CuZr gate on a-Al₂O₃ / ML-r²SCAN (remark: a learned potential made the glass) / unrelaxed work of separation: 2.91 J/m^2
Cd₃Ta gate on a-Al₂O₃, with 4.5 interfacial O atoms per nm² / ML-r²SCAN (remark: a learned potential made the glass) / unrelaxed work of separation: 2.27 J/m^2
OsSr gate on a-SiO₂ / ML-r²SCAN (remark: a learned potential made the glass) / unrelaxed work of separation: 2.16 J/m^2
TaNb gate on a-ZrO₂, with 7 interfacial O atoms per nm² / ML-r²SCAN (remark: a learned potential made the glass) / unrelaxed work of separation: 3.04 J/m^2
Ru₃Ga gate on a-Al₂O₃, with 7 interfacial O atoms per nm² / ML-r²SCAN (remark: a learned potential made the glass) / unrelaxed work of separation: 1.93 J/m^2
crystalline Nb₃Cr gate on a-Al₂O₃ / ML-r²SCAN (remark: a learned potential made the glass) / unrelaxed work of separation: 3.06 J/m^2
crystalline Cr₃AlC₄ gate on a-HfSiO₄ / ML-r²SCAN (remark: a learned potential made the glass) / unrelaxed work of separation: 1.30 J/m^2
Al₃Zr gate on a-Al₂O₃, with 4.5 interfacial O atoms per nm² / ML-r²SCAN (remark: a learned potential made the glass) / unrelaxed work of separation: 2.33 J/m^2
crystalline MoTaN2 on amorphous HfO2 with 7 O/nm² between them / ML-r²SCAN (remark: a learned potential made the glass) / unrelaxed work of separation: 4.23 J/m^2
crystalline Ta₃Sr gate on a-ZrO₂ / ML-r²SCAN (remark: a learned potential made the glass) / unrelaxed work of separation: 3.55 J/m^2
crystalline Ti3ZrC4 on amorphous Al2O3 / ML-r²SCAN (remark: a learned potential made the glass) / unrelaxed work of separation: 1.54 J/m^2
BeNb on amorphous SiO2 / ML-r²SCAN (remark: a learned potential made the glass) / unrelaxed work of separation: 2.19 J/m^2
Al₃Mo gate on a-ZrO₂ / ML-r²SCAN (remark: a learned potential made the glass) / unrelaxed work of separation: 1.90 J/m^2
Au3Fe on amorphous SiO2 / ML-r²SCAN (remark: a learned potential made the glass) / unrelaxed work of separation: 0.14 J/m^2
crystalline TiV gate on a-HfO₂ / ML-r²SCAN (remark: a learned potential made the glass) / unrelaxed work of separation: 4.24 J/m^2
Cu₃Hf gate on a-ZrO₂, with 4.5 interfacial O atoms per nm² / ML-r²SCAN (remark: a learned potential made the glass) / unrelaxed work of separation: 3.89 J/m^2
largely disordered PbPd on amorphous HfO2 / ML-r²SCAN (remark: a learned potential made the glass) / unrelaxed work of separation: 0.35 J/m^2
AgRu on amorphous ZrO2 / ML-r²SCAN (remark: a learned potential made the glass) / unrelaxed work of separation: 0.60 J/m^2
crystalline MoHf gate on a-Al₂O₃, with 4.5 interfacial O atoms per nm² / ML-r²SCAN (remark: a learned potential made the glass) / unrelaxed work of separation: 2.89 J/m^2
La3Ir on amorphous HfO2 with 7 O/nm² between them / ML-r²SCAN (remark: a learned potential made the glass) / unrelaxed work of separation: 3.27 J/m^2
CoSc gate on a-ZrO₂, with 7 interfacial O atoms per nm² / ML-r²SCAN (remark: a learned potential made the glass) / unrelaxed work of separation: 3.78 J/m^2
Nb₃Y gate on a-SiO₂ / ML-r²SCAN (remark: a learned potential made the glass) / unrelaxed work of separation: 2.71 J/m^2
crystalline Au₃NbN₄ gate on a-HfO₂ / ML-r²SCAN (remark: a learned potential made the glass) / unrelaxed work of separation: 1.71 J/m^2
crystalline AlTc gate on a-Al₂O₃ / ML-r²SCAN (remark: a learned potential made the glass) / unrelaxed work of separation: 2.06 J/m^2
largely disordered WZn on amorphous Al2O3 with 4.5 O/nm² between them / ML-r²SCAN (remark: a learned potential made the glass) / unrelaxed work of separation: 2.33 J/m^2
AuSi gate on a-HfO₂ / ML-r²SCAN (remark: a learned potential made the glass) / unrelaxed work of separation: 1.71 J/m^2
crystalline W₃Mo gate on a-ZrO₂ / ML-r²SCAN (remark: a learned potential made the glass) / unrelaxed work of separation: 2.93 J/m^2
largely disordered Y gate on a-HfSiO₄ / ML-r²SCAN (remark: a learned potential made the glass) / unrelaxed work of separation: 3.80 J/m^2
crystalline Nb₃MoC₄ gate on a-Al₂O₃, with 4.5 interfacial O atoms per nm² / ML-r²SCAN (remark: a learned potential made the glass) / unrelaxed work of separation: 2.12 J/m^2
Sr3Hf on amorphous SiO2 / ML-r²SCAN (remark: a learned potential made the glass) / unrelaxed work of separation: 3.10 J/m^2
CoTi on amorphous HfSiO4 / ML-r²SCAN (remark: a learned potential made the glass) / unrelaxed work of separation: 2.33 J/m^2
Ga3Sn on amorphous Al2O3 / ML-r²SCAN (remark: a learned potential made the glass) / unrelaxed work of separation: 0.56 J/m^2